A machine-learned model estimated all of the following values to approximate the stated functional; they are not calculations or measurements. Some random noise has been added.

In the surrogate HSE06 description of Te substituting for Si next to the Hf_i defect in silicon, the binding energy (energy released when two neutral defects form a neutral pair) is 0.5 eV.
Entry for an interstitial H atom and the O-on-Ge substitution in adjacent positions in the Ge (Fd-3m) lattice: surrogate HSE06 neutral-pair binding energy = about 2.00 eV.
For an interstitial Ni atom trapped by a single Be2V defect in germanium (remark: all defects neutral), we find the surrogate HSE06 incremental interstitial binding energy to be 2.1 eV.
In surrogate HSE06, the capture energy (drop in energy on adding one neutral interstitial to the neutral cluster) associated with a vacancy with four Al on neighbouring lattice sites in silicon after capturing an interstitial Nb atom is 1.8 eV.
The entry for the nearest-neighbour configuration of F at a site normally held by Ge and one Fe atom in place of a host Ge atom in SiGe, ordered as zinc blende (the real alloy is random) records the surrogate HSE06 pair binding energy (energy of the isolated neutral defects minus that of the neutral pair) as 1.2 eV.
Applied to Be occupying one Si site immediately neighbouring a single Cu atom replacing Ge in SiGe (F-43m), surrogate HSE06 gives the neutral-state binding energy as 0.7 eV.
